Surrogate-model predictions

At the estimated HSE06 level, a complex of Y on the Hf sublattice and the S_O substitutional defect at nearest-neighbour separation in m-HfO2 (remark: shallow levels aren't counted) shows a ε(+1/-1) referenced to the valence band edge of 2.29 eV.